Properties predicted by machine learning for materials that may not exist.

[ML-HSE06 hybrid DFT] Al₂AsN in No. 141: estimated band gap = 0.7 eV
[ML-HSE06 hybrid DFT] Ba3TiSn2O9 in P-3m1: estimated band gap = 4.2 eV
[ML-HSE06 hybrid DFT] Zr3BN5 in P3: estimated band gap = 1.7 eV
[ML-HSE06 hybrid DFT] Cs₂NaMoBr₆ in No. 2: estimated band gap = 3.1 eV
[an ML model of an optimally tuned hybrid with spin-orbit coupling] Li₄InGa₃Te₈ in No. 81: estimated band gap = 2.6 eV
[ML-HSE06 hybrid DFT] CrH₂Cl₆ in No. 15: estimated band gap = 1.1 eV
[ML-HSE06 hybrid DFT] KMgYS₃ in No. 12: estimated band gap = 3.3 eV
[ML-GW (G0W0 from r²SCAN)] BaAg₂GeS₄ in No. 50: estimated band gap = 2.3 eV
[ML-HSE06 hybrid DFT] Co3CrS4 in P-43m: estimated band gap = 1.5 eV
[ML-HSE06 hybrid DFT] PdHf₁₅O₃₂ in No. 1: estimated band gap = 3.3 eV
[ML-HSE06 hybrid DFT] barium hexafluorotitanate in No. 148: estimated band gap = 7.0 eV
[ML-HSE06 hybrid DFT] BaGaAsF in No. 129: estimated band gap = 0.0 eV
[ML-DD-RSH-CAM with spin-orbit coupling] dysprosium oxide in No. 12 (remark: 4f levels left out): estimated band gap = 6.9 eV
[ML-HSE06 hybrid DFT] Pb₄ICl₇ in No. 63: estimated band gap = 3.7 eV
[ML-HSE06 hybrid DFT] HfCdAs2 in P3m1: estimated band gap = 0.4 eV
[ML-HSE06+D3] Ca₉Mg₄In₂As₆S₆ in No. 11: estimated band gap = 1.3 eV
[ML-HSE06 hybrid DFT] Y₂MnCrO₆ in No. 14: estimated band gap = 2.6 eV
[an ML model of an optimally tuned hybrid with spin-orbit coupling] Ga₂P₂HCl in No. 11: estimated band gap = 3.1 eV
[ML-HSE06 hybrid DFT] Be5PtS6 in P42/mmc: estimated band gap = 2.1 eV
[ML-HSE06 hybrid DFT] Ba2CuP2 in C2/m: estimated band gap = 0.3 eV
[ML-HSE06 hybrid DFT] TeAs₂₈S₃₇ in No. 11: estimated band gap = 1.4 eV
[ML-HSE06 hybrid DFT] Rb3BiPdO5 in I-42m: estimated band gap = 1.8 eV
[ML-HSE06 hybrid DFT] InTaAl2O6 in Pmn21: estimated band gap = 3.2 eV
[ML-HSE06 hybrid DFT] MnNbTe4 in C2/m: estimated band gap = 0.0 eV
[ML-G0W0 with spin-orbit coupling] NbGe₃Te₃Os₂ in No. 119: estimated band gap = 0.5 eV
[ML-HSEsol] Cs10As2S8FCl3 in Cm: estimated band gap = 3.4 eV
[ML-HSE06 hybrid DFT] Cs2SmLaS4 in Pmma (remark: 4f levels left out): estimated band gap = 3.1 eV
[ML-QSGW] K2Na2ZnSb2 in P21/c: estimated band gap = 2.3 eV
[ML-HSE06 hybrid DFT] CsHf₂Te₄ in No. 10: estimated band gap = 0.0 eV
[ML-PBE0] Sr₅Sc₃In₂O₅ in No. 6: estimated band gap = 0.2 eV
[ML-HSE06 hybrid DFT] C₅H₆Cl₂HgI₂Br₂ in No. 2: estimated band gap = 3.6 eV
[ML-HSE06 hybrid DFT] BaSrZn₂O₂Se₂ in No. 156: estimated band gap = 3.1 eV